Rough figures, taken from calculations and perturbed at random

Compound & System & Functional & Remark & Defect-pair binding energy for S_O(0) + N_i(-1) → S_O–N_i(-1) [eV] \\
\hline
monoclinic HfO2 & S_O substitution next to an extra, interstitial N atom & approximate HSE06 & S_O–N_i(-1) can rearrange into a lower defect; S_O–N_i can rearrange into a lower defect; N_i can rearrange into a lower defect; a level of S_O–N_i may be missing & 0.07 \\